Estimated by a model fitted to DFT

{"formula": "baddeleyite (zirconia)", "case": "Lu_Zr–Ni_Zr center", "xc": "surrogate DFT-HSE06", "remark": "shallow levels aren't counted", "triple acceptor level (-3/-2) below Ec [eV]": 3.3}